Estimated by a model fitted to DFT

[ML-estimated HSE06] α-quartz SiO2, Mg occupying one Si site and the O_i defect on neighbouring sites (remark: shallow levels aren't counted): distance of the 0/-1 level below the conduction band = 5.12 eV
[ML-predicted HSE06] monoclinic HfO2, complex of substitutional C on the O site and substitutional Be on the Hf site at nearest-neighbour separation (remark: shallow levels aren't counted): E_C − ε(+2/0) = 2.18 eV
[ML-estimated HSE06] wurtzite AlN, V_Al-V_Al pair (remark: shallow levels aren't counted): CBM-referenced depth of ε(-4/-5) = 1.93 eV
[estimated HSE06] wurtzite GaN, Cr_i-Li_i pair (remark: shallow levels aren't counted): E_C − ε(+3/+2) = 1.99 eV
[ML-predicted HSE06] diamond cubic Si, N on the Si site next to Pd at a Si site (remark: shallow levels aren't counted): transition level below conduction band (+1/0) = 0.72 eV
[estimated HSE06] zircon-type ZrSiO4, In on Zr's site next to Nb on Si's site (remark: shallow levels aren't counted): CBM-referenced depth of ε(-1/-2) = 0.63 eV
[estimated HSE06] h-BN, C_N substitution paired with I replacing a N atom (remark: shallow levels aren't counted): transition level below conduction band (+2/+1) = 4.99 eV
[ML-predicted HSE06] Si2N2O (space group Cmc21), P-on-Si substitution immediately neighbouring the Ga_Si substitutional defect (remark: shallow levels aren't counted): distance of the +1/0 level below the conduction band = 6.41 eV